Approximate values from a learned model (not first-principles results).

Q: What does ML-r2SCAN+rVV10 give for Al<sub>0.54</sub>Sr<sub>0.35</sub>Hf<sub>0.11</sub>O<sub>0.54</sub>N<sub>0.56</sub> glass (remark: a learned potential made the glass)?
A: The density is 4.46 g/cm³.

Q: What does ML-r2SCAN+rVV10 give for Ta<sub>2</sub>O<sub>5</sub>–ZnO glass (85.2 mol% Ta<sub>2</sub>O<sub>5</sub>, 14.8 mol% ZnO) (remark: a learned potential made the glass)?
A: The density is 7.47 g/cm³.

Q: What does ML-r2SCAN+rVV10 give for amorphous Y91Mg9 oxynitride with 50% N (remark: a learned potential made the glass)?
A: The density is 4.88 g/cm³.

Q: What does ML-r2SCAN+rVV10 give for amorphous As31Zn31S20Zr18 oxide (remark: a learned potential made the glass)?
A: The density is 4.35 g/cm³.

Task: estimate the ML-r2SCAN+rVV10 result for ZrO<sub>2</sub>-TeO<sub>2</sub> glass (molar ratio 76:24) (remark: a learned potential made the glass).
Answer: density 5.42 g/cm³

Q: What does ML-r2SCAN+rVV10 give for Sr<sub>31</sub>Sb<sub>18</sub>Te<sub>51</sub> glass (at.%) (remark: a learned potential made the glass)?
A: The density is 5.19 g/cm³.

Q: What does ML-r2SCAN+rVV10 give for Ge<sub>29</sub>Si<sub>52</sub>S<sub>19</sub> glass (at.%) (remark: a learned potential made the glass)?
A: The density is 3.39 g/cm³.

Task: estimate the ML-r2SCAN+rVV10 result for Ge<sub>37</sub>Te<sub>46</sub>Se<sub>17</sub> glass (at.%) (remark: a learned potential made the glass).
Answer: density 5.15 g/cm³

Task: estimate the ML-r2SCAN+rVV10 result for La<sub>2</sub>O<sub>3</sub>–SiO<sub>2</sub>–TiO<sub>2</sub> glass (37.9 mol% La<sub>2</sub>O<sub>3</sub>, 31.7 mol% SiO<sub>2</sub>, 30.3 mol% TiO<sub>2</sub>) (remark: a learned potential made the glass).
Answer: density 5.12 g/cm³

Q: What does ML-r2SCAN+rVV10 give for SiO<sub>2</sub>–TiO<sub>2</sub>–SrO glass (79 mol% SiO<sub>2</sub>, 11 mol% TiO<sub>2</sub>, 10 mol% SrO) (remark: a learned potential made the glass)?
A: The density is 2.60 g/cm³.

Q: What does ML-r2SCAN+rVV10 give for Ge<sub>8</sub>Sb<sub>6</sub>Te<sub>80</sub>S<sub>6</sub> glass (at.%) (remark: a learned potential made the glass)?
A: The density is 5.51 g/cm³.

Q: What does ML-r2SCAN+rVV10 give for Si<sub>0.74</sub>W<sub>0.26</sub>O<sub>0.72</sub>N<sub>1.03</sub> glass (remark: a learned potential made the glass)?
A: The density is 4.63 g/cm³.